Rough figures, taken from calculations and perturbed at random.

Checked the approximate HSE06 complex binding energy (positive means attraction) for (Va_{N}–H_{i})[+2] formed from Va_{N}[+1] + H_{i}[+1] for the Va_{N}–H_{i} pair in wurtzite AlN (P6_3mc) (remark: the atom fills the vacancy) and got about 1.08 eV.
The approximate HSE06 result for the complex binding energy (positive means attraction) for (F_{O}–Va_{Ti})[+1] formed from F_{O}[+1] + Va_{Ti}[0] of the F_{O}–Va_{Ti} pair in rutile TiO2 (remark: sensitive to the host's soft mode; the host may rearrange around F_O–v_Ti(+1); F_O–v_Ti can rearrange into a lower defect; the host may rearrange around v_Ti(0)) is about 0.31 eV.
The approximate PBE0 value of the complex binding energy (positive means attraction) for (C_{O}–Ga_{Si})[-3] formed from C_{O}[-2] + Ga_{Si}[-1] for C on O's site next to Ga on Si's site in alpha-quartz SiO2 (P3221) (remark: C_O–Ga_Si(-3) may not be converged; C_O–Ga_Si can rearrange into a lower defect) is about -1.54 eV.
Note on the K_{Sn}–Y_{Sn} pair in romarchite (SnO): complex binding energy (positive means attraction) for Fermi level at the valence band maximum with approximate HSE06 is about 0.0 eV.
We report the approximate HSE06 complex binding energy (positive means attraction) for (F_{O}–H_{i})[0] formed from F_{O}[+1] + H_{i}[+1] + 2 e⁻ for the F_{O}–H_{i} pair in monoclinic Ga2O3 as about 0.8 eV.
Within the approximate PBE0 approximation, the complex binding energy (positive means attraction) for (N_{O}–Sc_{Zr})[+1] formed from N_{O}[+2] + Sc_{Zr}[-1] for the N_{O}–Sc_{Zr} pair in monoclinic ZrO2 takes the value 0.6 eV.
The short answer is that the approximate HSE06 complex binding energy (positive means attraction) for (C_{N}–Va_{N})[-3] formed from C_{N}[-1] + Va_{N}[-2] for the C_{N}–Va_{N} pair in beta-Si3N4 is about -0.74 eV.
The approximate HSE06 number for the complex binding energy (positive means attraction) for (Be_{Ga}–C_{As})[-2] formed from Be_{Ga}[-1] + C_{As}[-1] of the Be_{Ga}–C_{As} pair in zinc blende GaAs (F-43m) is -0.4 eV.
Applied to the Zr_{Si}–Na_{i} pair in quartz (SiO2) (P3_221) (remark: the host may rearrange around Zr_Si–Na_i(-1); the host may rearrange around Na_i(-1)), approximate PBE0 gives the complex binding energy (positive means attraction) for (Zr_{Si}–Na_{i})[-1] formed from Zr_{Si}[0] + Na_{i}[-1] as 1.0 eV.
In the case of the Mg_{Ga}–Se_{As} pair in zinc blende GaAs, the complex binding energy (positive means attraction) for Fermi level at the conduction band minimum from approximate HSE06 is about -0.01 eV.
Applied to Mg on Ga's site next to S on As's site in zinc-blende GaAs (F-43m), approximate HSE06 gives the complex binding energy (positive means attraction) for Fermi level at the valence band maximum as 0.9 eV.
Next is the C_{N}–F_{i} pair in wurtzite GaN (P6_3mc) (remark: C_N–F_i(+1) can rearrange into a lower defect; the host may rearrange around C_N–F_i(+1); C_N–F_i can rearrange into a lower defect; F_i can rearrange into a lower defect), where approximate r2SCAN puts the complex binding energy (positive means attraction) for (C_{N}–F_{i})[+1] formed from C_{N}[0] + F_{i}[+1] at about 1.91 eV.
The entry for the Cd_{Ga}–Si_{Ga} pair in zinc blende GaP records the approximate HSE06 complex binding energy (positive means attraction) for Fermi level at the conduction band minimum as 0.74 eV.
For S on N's site next to interstitial N in wurtzite GaN (P63mc), the approximate r2SCAN complex binding energy (positive means attraction) for (S_{N}–N_{i})[+1] formed from S_{N}[+1] + N_{i}[0] is about -0.85 eV.
For the La_{Al}–Ti_{Al} pair in α-Al2O3 (R-3c), the approximate HSE06 complex binding energy (positive means attraction) for (La_{Al}–Ti_{Al})[0] formed from La_{Al}[0] + Ti_{Al}[0] is about 0.24 eV.
As for La on Hf's site next to La on Hf's site in HfO2 (Pca21) (remark: the host may rearrange around La_Hf–La_Hf(+1); the host may rearrange around La_Hf(+1)), the complex binding energy (positive means attraction) for (La_{Hf}–La_{Hf})[+1] formed from La_{Hf}[0] + La_{Hf}[+1] with approximate HSE06 comes out at about 0.78 eV.
[approximate HSE06] The complex binding energy (positive means attraction) for Fermi level in the middle of the gap for the As_{Si}–S_{O} pair in α-quartz SiO2 (P3_221) is 1.52 eV.
In the approximate PBE0 description of B on Si's site next to B on Si's site in Si2N2O (Cmc21) (remark: the host may rearrange around B_Si–B_Si(0)), the complex binding energy (positive means attraction) for (B_{Si}–B_{Si})[0] formed from B_{Si}[0] + B_{Si}[0] is about 0.83 eV.
